Estimates, from a fitted model

Columns: ML-estimated thermal conductivity λ [W/(cm K)]; ML-estimated mean atomic volume [Å³]; ML-estimated compression modulus [GPa]; ML-estimated Young's modulus [gigapascals]
AsMgZn = 0.023 19.50 58 76
Cl7Cs3KTl = 0.0049 33.5 13.5 16.0
MgNiP (F-43m) = 0.22 14.55 113 145
Pt0.2Pd0.8Cl2 = 0.028 23.2 20.4 23.6
CoCs4F6 = 0.008 23.0 25.1 28.8
LaMg2Sb2 = 0.039 29.7 45.2 73
Co6NaP4 (#187) = 0.10 11.84 176 239
ZrRh0.3Co0.7Sb = 0.12 19.12 136 194
Cu0.9Pd0.1BiSeO = 0.009 17.54 83 78
RbS3TbZn = 0.014 25.5 34.3 52
Er2Ge6Lu2O21Yb2 = 0.036 13.03 146 168
Cd3O6Si2 = 0.035 12.94 109 109
Mg1.4Tm0.001W0.599O4 = 0.041 10.80 141 193
Bi2Mn2Yb = 0.029 28.0 39.2 55
BaGeO6Pd = 0.042 14.43 96 106
CuCr1.74Sn0.26S4 (#227) = 0.019 17.42 93 92
Sm2Hf2O7 = 0.020 13.51 175 235
Zr0.9Ti0.1CoSb = 0.12 18.46 134 199
AgO2P = 0.013 13.95 41.2 45.5
MoN2 (molybdenum dinitride) = 0.56 9.72 333 459
Cu0.45Ag0.5InTe1.9S0.1 = 0.012 30.8 39.7 44.6
HfPRh = 0.069 14.92 210 267
Ta4MnSe8 = 0.025 20.9 63 92
Al0.93Ga0.07N = 0.35 10.53 207 310
K3Se4V = 0.009 31.2 17.7 17.2
MoPdSBr2 = 0.022 22.3 35.3 45.2
KSbTe2 (#225) = 0.0079 35.5 25.1 34.7
Cd0.47Mg0.53Se = 0.036 27.0 51 42.7
CsFe2MoO6 = 0.024 16.03 53 65
PrNbO4 (praseodymium niobate) (#14) = 0.025 13.53 133 137
CaMg8Sb8Sr3 = 0.031 29.6 38.6 65
BiCsMg = 0.020 37.7 18.4 28.4